Surrogate-model predictions

ML-estimated HSE predicts that Al on Sc's site next to interstitial Mn in cubic Sc2O3 [Ia-3] (remark: shallow levels aren't counted) has an ε(1+/0) − Ev of 3.99 eV.
estimated HSE gives the complex formed by a germanium dopant on an aluminum site and lithium in an interstitial position in wurtzite AlN a binding energy ((Ge_Al–Li_i)^0 from Ge_Al^1- + Li_i^1+, isolated defects minus complex) of 1.19 eV.
estimated HSE predicts that the complex formed by a tantalum dopant on a hafnium site and lithium in an interstitial position in monoclinic HfO2 has a binding energy (EF at midgap, isolated defects minus complex) of -0.13 eV.
ML-predicted HSE gives the complex formed by an oxygen antisite on the silicon site and lithium in an interstitial position in Si2N2O [Cmc2_1] (remark: shallow levels aren't counted) an Ec − ε(2−/3−) of 1.41 eV.